Machine-learning estimates, not calculations

Formula & Functional & Remark & Work of separation [J/m²] \\
\hline
film of Al(100) on Ti$_{4}$O$_{5}$(001) & surrogate r2SCAN+rVV10 & - & 1.64 \\
film of Cu(110) on TaGe$_{2}$(10-10) & surrogate r2SCAN+rVV10 & - & 2.87 \\
film of W$_{2}$B(101) on La$_{2}$Zr$_{2}$O$_{7}$(110) & surrogate r2SCAN+rVV10 & this method failed a lab check: work of separation & 1.52 \\
film of ZrPtGe(100) on FePt(100) & surrogate r2SCAN+rVV10 & - & 4.61 \\
TiN(001) coating on rock salt-type NbC(110) & surrogate r2SCAN+rVV10 & this method has passed no lab check, and failed one on pairs that react & 2.77 \\
film of YSe(100) on tetragonal ZrO$_{2}$(001) & surrogate r2SCAN+rVV10 & this method failed a lab check: work of separation & 1.06 \\
film of HoRh(100) on InGaO$_{3}$(10-12) & surrogate r2SCAN+rVV10 & this method failed a lab check: work of separation & 3.77 \\
film of NaYS$_{2}$(0001) on Rb$_{2}$P$_{3}$(111) & surrogate r2SCAN+rVV10 & - & 0.52 \\
film of LaRh$_{2}$(111) on PtTe$_{2}$(0001) & surrogate r2SCAN+rVV10 & - & 1.77 \\
film of Ta$_{2}$Si(112) on V$_{2}$AlC(0001) & surrogate r2SCAN+rVV10 & - & 4.99 \\
Ir(001) coating on TiSi$_{2}$(010) (C54 type) & surrogate r2SCAN+rVV10 & this method has passed no lab check, and failed one on pairs that react & 5.16 \\
Cd(0001) coating on cubic perovskite-type SrMoO$_{3}$(110) & surrogate r2SCAN+rVV10 & this method has passed no lab check, and failed one on pairs that react & 0.79 \\
film of TaS$_{2}$(0001) on YPt$_{3}$(100) & surrogate r2SCAN+rVV10 & - & 1.97 \\
Pm-3m PrMg(100) on I4/mmm In(110) & surrogate r2SCAN+rVV10 & - & 1.98 \\
film of CdSnP$_{2}$(101) on MnO(100) & surrogate r2SCAN+rVV10 & - & 0.82 \\
film of Nb$_{4}$AlC$_{3}$(0001) on Sc$_{3}$InN(110) & surrogate r2SCAN+rVV10 & - & 2.19 \\
P4/nmm Ba2OTe(001) on R-3m Sb2Te2Se(0001) & surrogate r2SCAN+rVV10 & - & 0.34 \\
film of Cr$_{3}$Si(100) on TmIn$_{3}$(100) & surrogate r2SCAN+rVV10 & - & 3.27 \\
film of SmRh(110) on Mo$_{3}$Al$_{2}$C(110) & surrogate r2SCAN+rVV10 & - & 3.34 \\
P4/mmm NbRu(111) on Im-3m Mo(111) & surrogate r2SCAN+rVV10 & - & 6.5 \\
film of ErMg(100) on InS(100) & surrogate r2SCAN+rVV10 & this method failed a lab check: work of separation & 3.17 \\
film of Ti$_{5}$Si$_{4}$(001) on CaO(100) & surrogate r2SCAN+rVV10 & this method failed a lab check: work of separation & 1.41 \\
film of V$_{2}$AlC(0001) on Ta$_{2}$O$_{5}$(100) & surrogate r2SCAN+rVV10 & this method failed a lab check: work of separation & 2.72 \\
film of NiMnSb(110) on Ba$_{2}$NF(10-14) & surrogate r2SCAN+rVV10 & this method failed a lab check: work of separation & 1.32 \\